ML-r²SCAN shifted to the HSE06 gap predicts that V₂NdK₃O₈ (P3̄m1, No. 164) has an onset of direct absorption at 1 per μm of 5.16 eV. ML-r²SCAN+U shifted to the HSE06 gap predicts that Cr₂KF₆ (C2, No. 5) has an onset of direct absorption at 1 per μm of 2.80 eV.